Machine-learning estimates for possibly hypothetical materials:

Calculations on the neutral nitrogen vacancy in ordered Y2Hf1.5Zr1.5N4 (P-3m1, #164) (N-rich chemical potentials) with ML-r²SCAN yield a defect formation energy of 4.05 eV.

With ML-RPBE, we obtain for Ca4Al4GaFe3Si4 (2 0 -1) (Cm, #8) a RPBE-calculated hydrogen adsorption energy ΔE_H* of -0.43 eV.